Estimated by a model fitted to DFT

HfO2 (space group Pca21, orthorhombic), O-vacancy-assisted migration of O-site Se, polar orthorhombic, charge state +2 by ML-estimated HSE06 => migration barrier 1.95 eV
diamond cubic Si, Cl-F pair (Cl_i–F_i) by surrogate HSE06 (remark: shallow levels aren't counted) => E(2+/0) - E_VBM 0.22 eV
LaAlO3 (space group R-3c, rhombohedral), Ga interstitial migration, rhombohedral, charge state +1 by ML-predicted HSE06 => migration barrier 1.15 eV
Au (space group Fm-3m, cubic), Au-vacancy-assisted migration of Au-site S, fcc by estimated r2SCAN => migration barrier 0.28 eV
beta-Si3N4, Al-Na pair (Al_Si–Na_Si) by ML-predicted HSE06 => complex binding energy (positive if bound) for neutral pair from neutral constituents 0.88 eV
A-type La2O3, Cu-Sr pair (Cu_La–Sr_La) by surrogate HSE06 => complex binding energy (positive if bound) for (Cu_La–Sr_La)²⁻ formed from Cu_La¹⁻ + Sr_La¹⁻ 0.1 eV
α-Al2O3 (space group R-3c), C on Al's site next to In on Al's site by ML-HSE06 (remark: shallow levels aren't counted) => E(3-/4-) - E_VBM 6.51 eV
InGaZnO4 (space group P2/m), Si migration by the interstitial mechanism, ordered crystalline, charge +2 by surrogate HSE06 => migration barrier 1.4 eV
4H-SiC (space group P63mc, hexagonal), Pd-vacancy pair (Pd_C–V_C) by ML-HSE06 (remark: shallow levels aren't counted) => E(1-/2-) - E_VBM 2.68 eV
hexagonal GaN, Ge-Ga pair (Ge_Ga–Ga_i) by estimated HSE06 => complex binding energy (positive if bound) for (Ge_Ga–Ga_i)⁴⁺ formed from Ge_Ga¹⁺ + Ga_i³⁺ -1.53 eV
ZnSe (space group F-43m, cubic), Se-vacancy-assisted migration of Se-site S, zinc-blende, charge state -2 by ML-HSE06 => migration barrier 2.53 eV
alpha-quartz SiO2 (space group P3221), P on Si's site next to S on O's site by surrogate HSE06 => complex binding energy (positive if bound) for (P_Si–S_O)¹⁺ formed from P_Si¹⁺ + S_O⁰ 0.24 eV